Machine-learning estimates, not calculations

orthorhombic HfGeTe$_4$(010)/cubic Cu$_3$NbSe$_4$(110) by ML-predicted r²SCAN+rVV10 → work of separation per unit area 0.4 J/m²